# Estimates from a network trained on simulations

- La on β-Ga2O3(001): ML-r²SCAN with HSE06 band edges (remark: this method failed a lab check) electron Schottky barrier -0.12 eV
- Ti3Al(20-21)/Nb2O5(100): ML-r²SCAN+rVV10 (remark: this method failed a lab check) separation work 4.04 J m-2
- amorphous SiO2–HfO2 dielectric stack whose La–Na–O interlayer contains 10.9×10¹⁴ cations per square centimetre (50% La and 50% Na): ML-r2SCAN (remark: a learned potential made the glass; this method failed a lab check; the HfO2 is largely crystalline) Vth change -1.200 V
- HfSi2 on AlP(001): ML-r2SCAN interfacial energy σ 0.45 J m-2
- YSe(100)/MgGeAs2(001): ML-r²SCAN+rVV10 with HSE06 band edges (remark: this method failed a lab check) electron Schottky barrier 0.92 eV
- Sr(GdF4)3 [P4mm]: ML-r2SCAN Drude plasma frequency 0.65 eV
- CuS2 on GaN(000-1): ML-r²SCAN with HSE06 band edges (remark: this method failed a lab check) electron Schottky barrier 1.38 eV
- amorphous Al2O3/Pd3Co interface: ML-r2SCAN (remark: a learned potential made the glass; this method failed a lab check) effective workfunction Φ_eff 4.96 eV
- Y0.5Bi0.5InO3/AgNbO3 on PbHfO3(001): an ML model of a dielectric-dependent hybrid+SOC (remark: this method failed a lab check) VBO (Y0.5Bi0.5InO3 − AgNbO3) -0.05 eV
- orthorhombic niobium molybdenum oxide NbMoO4(001) [Pbcn]: ML-RPBE E_ads(H) from RPBE 0.07 eV
- monoclinic barium aluminum tin phosphide Ba2AlSnP [P21/m]: ML-r²SCAN and r²SCAN+rVV10 low-frequency dielectric constant 22.1
- amorphous SiO2/HfO2 interface modified by an oxide layer of 75 at.% Tl and 25 at.% In on a cation basis: ML-r2SCAN (remark: a learned potential made the glass; this method failed a lab check; the HfO2 is largely crystalline) Vth change -1.008 V